Si0.625Ge0.375/GaAs0.75Sb0.25 on GaSb(001) by ML-HSE06 + spin-orbit coupling (remark: this method failed a lab check) -> electron barrier from the first layer into the second 0.26 eV
junction between InAsP (P fraction 0.6875) and In0.625Al0.1875Ga0.1875As0.75Sb0.25 grown on InSb(001) by ML-HSE06 + spin-orbit coupling (remark: this method failed a lab check) -> electron barrier from the first layer into the second 0.03 eV
junction between InGaAs (In fraction 0.1875) and AlGaAs (Al fraction 0.0625) grown on GaAs0.875P0.125(001) by ML-HSE06 + spin-orbit coupling (remark: this method failed a lab check) -> electron barrier from the first layer into the second 0.23 eV
junction between In0.1875Al0.125Ga0.6875As and InAlP (In fraction 0.3125) grown on GaAs(001) by ML-HSE06 + spin-orbit coupling (remark: this method failed a lab check) -> electron barrier from the first layer into the second 0.05 eV
junction between CdMgTe (Cd fraction 0.1875) and Zn0.1875Cd0.6875Mg0.125Te grown on CdTe(001) by ML-HSE06 + spin-orbit coupling (remark: this method failed a lab check) -> electron barrier from the first layer into the second -0.61 eV
junction between ZnSTe (Te fraction 0.5625) and GaAs grown on GaAs(001) by ML-HSE06 + spin-orbit coupling (remark: this method failed a lab check) -> electron barrier from the first layer into the second -0.46 eV
junction between SiGe (Ge fraction 0.9375) and Si0.1875Ge0.75Sn0.0625 grown on Ge0.9Sn0.1(001) by ML-HSE06 + spin-orbit coupling (remark: this method failed a lab check) -> electron barrier from the first layer into the second 0.05 eV
junction between HgZnSe (Hg fraction 0.1875) and Hg0.4375Zn0.4375Cd0.125S grown on GaAs(001) by ML-HSE06 + spin-orbit coupling (remark: this method failed a lab check) -> electron barrier from the first layer into the second -0.53 eV
Si0.46875Ge0.53125/Si0.0625Ge0.9375 on Si0.71875Ge0.28125(110) by ML-HSE06 + spin-orbit coupling (remark: this method failed a lab check) -> electron barrier from the first layer into the second 0.07 eV
junction between InAsP (P fraction 0.5625) and InAlP (In fraction 0.125) grown on InP(001) by ML-HSE06 + spin-orbit coupling (remark: this method failed a lab check) -> electron barrier from the first layer into the second 0.28 eV
junction between InGaAs (In fraction 0.125) and Al0.6875Ga0.3125As0.6875Sb0.3125 grown on AlAs0.875P0.125(001) by ML-HSE06 + spin-orbit coupling (remark: this method failed a lab check) -> electron barrier from the first layer into the second 0.31 eV
junction between GeSn (Sn fraction 0.125) and In0.5625Al0.4375As0.375P0.625 grown on Si0.25Ge0.75(001) by ML-HSE06 + spin-orbit coupling (remark: this method failed a lab check) -> electron barrier from the first layer into the second 0.28 eV
junction between Al0.75Ga0.25As0.1875P0.5625Sb0.25 and Ge grown on Zn0.8125Cd0.1875S(110) by ML-HSE06 + spin-orbit coupling (remark: this method failed a lab check) -> electron barrier from the first layer into the second 0.21 eV
junction between GaAsSb (Sb fraction 0.625) and AlAsSb (Sb fraction 0.0625) grown on InP(001) by ML-HSE06 + spin-orbit coupling (remark: this method failed a lab check) -> electron barrier from the first layer into the second 0.04 eV
junction between In0.5625Al0.3125Ga0.125As and ZnSTe (Te fraction 0.6875) grown on GaSb(001) by ML-HSE06 + spin-orbit coupling (remark: this method failed a lab check) -> electron barrier from the first layer into the second 0.68 eV
junction between In0.125Ga0.875As0.9375Sb0.0625 and GaAs grown on GaAs(001) by ML-HSE06 + spin-orbit coupling (remark: this method failed a lab check) -> electron barrier from the first layer into the second 0.16 eV
junction between ZnCdSe (Zn fraction 0.3125) and Cd0.6875Mg0.3125S0.9375Te0.0625 grown on InP(001) by ML-HSE06 + spin-orbit coupling (remark: this method failed a lab check) -> electron barrier from the first layer into the second 0.28 eV
GaAs0.5625Sb0.4375/In0.3125Al0.0625Ga0.625As0.8125P0.1875 on InP(001) by ML-HSE06 + spin-orbit coupling (remark: this method failed a lab check) -> electron barrier from the first layer into the second -0.20 eV
junction between In0.4375Ga0.5625As0.5625P0.4375 and InAlAs (In fraction 0.25) grown on InP(001) by ML-HSE06 + spin-orbit coupling (remark: this method failed a lab check) -> electron barrier from the first layer into the second 0.58 eV
junction between AlN and MgZnO (Mg fraction 0.1875) grown on GaN(0001) by ML-HSE06 + spin-orbit coupling (remark: this method failed a lab check) -> electron barrier from the first layer into the second -1.47 eV
junction between Zn0.625Cd0.375Se0.875Te0.125 and AlAsSb (Sb fraction 0.5) grown on GaP(001) by ML-HSE06 + spin-orbit coupling (remark: this method failed a lab check) -> electron barrier from the first layer into the second 0.01 eV
junction between CdS0.375Se0.5625Te0.0625 and CdS0.1875Se0.3125Te0.5 grown on CdS0.3125Te0.6875(001) by ML-HSE06 + spin-orbit coupling (remark: this method failed a lab check) -> electron barrier from the first layer into the second 0.20 eV
junction between MgSSe (Se fraction 0.875) and CdSe grown on GaP(001) by ML-HSE06 + spin-orbit coupling (remark: this method failed a lab check) -> electron barrier from the first layer into the second -1.04 eV
junction between SiGe (Ge fraction 0.90625) and SiGe (Ge fraction 0.03125) grown on AlAs0.3125P0.6875(001) by ML-HSE06 + spin-orbit coupling (remark: this method failed a lab check) -> electron barrier from the first layer into the second -0.59 eV